{"formula": "Ba3SnS4", "sg": "Pmm2", "case": "(014) surface, from the bulk band edges", "xc": "ML-HSE06", "ionization potential (IP) [eV]": 3.76}
{"formula": "Tb3Si2S8F", "sg": "P1", "case": "(1-10) surface, from the bulk band edges", "xc": "ML-HSE06", "remark": "4f levels left out", "ionization potential (IP) [eV]": 7.01}
{"formula": "MgVSiO4", "sg": "P4122", "case": "(112) surface, from the bulk band edges", "xc": "ML-HSE06", "ionization potential (IP) [eV]": 4.81}
{"formula": "Ag4MnAs2Se8", "sg": "P-1", "case": "(001) surface, from the bulk band edges", "xc": "ML-HSE06", "ionization potential (IP) [eV]": 5.71}
{"formula": "InAl2P3", "sg": "Cc", "case": "(010) surface, from the bulk band edges", "xc": "ML-HSE06", "ionization potential (IP) [eV]": 5.99}
{"formula": "Sc2WN4", "sg": "Imma", "case": "(211) surface, from the bulk band edges", "xc": "ML-r²SCAN", "ionization potential (IP) [eV]": 4.90}
{"formula": "Ac2TeS2", "sg": "P-3m1", "case": "(11-20) surface, from the bulk band edges", "xc": "ML-HSE06", "ionization potential (IP) [eV]": 5.14}
{"formula": "KHF2", "sg": "Pnnm", "case": "(130) surface, from the bulk band edges", "xc": "ML-r²SCAN", "ionization potential (IP) [eV]": 8.23}
{"formula": "C18H14N2O", "sg": "C2/c", "case": "(11-1) surface, from the bulk band edges", "xc": "ML-r²SCAN", "ionization potential (IP) [eV]": 5.45}
{"formula": "LiInMo2O8", "sg": "C2/c", "case": "(010) surface, from the bulk band edges", "xc": "ML-HSE06", "ionization potential (IP) [eV]": 8.52}
{"formula": "KHoMo2O8", "sg": "C2/c", "case": "(010) surface, from the bulk band edges", "xc": "ML-r²SCAN", "remark": "4f levels left out", "ionization potential (IP) [eV]": 6.26}
{"formula": "inverse trirutile Cr2MoO6", "case": "(001) surface, from the bulk band edges", "xc": "ML-HSE06", "ionization potential (IP) [eV]": 5.26}